Approximate values from a learned model for known or invented materials (not calculations)

At the ML-DFT (r2SCAN) level, tetragonal La$_4$NdYTe$_6$ (No. 99) shows a N(E$_F$) of 0.63 per eV per atom.
According to ML-DFT (r2SCAN), orthorhombic TeIrNiCu (No. 47) has a N(E$_F$) of 0.54 per eV per atom.
According to ML-DFT (r2SCAN), Pr5Pd2In4 (Pbam) has a N(E$_F$) of 0.64 per eV per atom.
At the ML-DFT (r2SCAN) level, rhombohedral La$_3$Ir$_2$ (No. 167) shows a N(E$_F$) of 0.53 per eV per atom.
At the ML-DFT (r2SCAN) level, orthorhombic Ag$_4$Au$_3$P (No. 59) shows a N(E$_F$) of 0.25 per eV per atom.
At the ML-DFT (r2SCAN) level, tetragonal B$_2$PdRh$_9$ (No. 123) shows a N(E$_F$) of 1.1 per eV per atom.
At the ML-DFT (r2SCAN) level, hexagonal Y$_3$PtAu$_2$Rh$_3$ (No. 189) shows a N(E$_F$) of 0.46 per eV per atom.
At the ML-DFT (r2SCAN) level, CFeSn (P-62m) shows a N(E$_F$) of 0.35 per eV per atom.
According to ML-DFT (r2SCAN), orthorhombic Ce$_3$Si$_5$ (No. 43) has a N(E$_F$) of 0.9 per eV per atom.
According to ML-DFT (r2SCAN), rhombohedral Mn$_4$Au$_3$Sn (No. 166) has a N(E$_F$) of 0.39 per eV per atom.
At the ML-DFT (r2SCAN) level, tetragonal La$_2$AgAu$_2$ (No. 127) shows a N(E$_F$) of 0.8 per eV per atom.
According to ML-DFT (r2SCAN), monoclinic Ba$_8$Sn$_2$Bi (No. 12) has a N(E$_F$) of 0.38 per eV per atom.
According to ML-DFT (r2SCAN), trigonal YMgCu$_2$Si$_2$ (No. 164) has a N(E$_F$) of 0.31 per eV per atom.
At the ML-DFT (r2SCAN) level, OsPt3B2 (C2/m) shows a N(E$_F$) of 0.40 per eV per atom.
At the ML-DFT (r2SCAN) level, tetragonal BaRhAg$_2$In$_4$ (No. 75) shows a N(E$_F$) of 0.42 per eV per atom.
At the ML-DFT (r2SCAN) level, orthorhombic BaIrCu (No. 44) shows a N(E$_F$) of 0.46 per eV per atom.